Surrogate-model predictions

monoclinic ZrO2, Cr interstitial with one Mo atom in place of a host Zr atom as its nearest neighbour by ML-predicted HSE06 (remark: shallow levels aren't counted) => +5/+4 level relative to the VBM 1.39 eV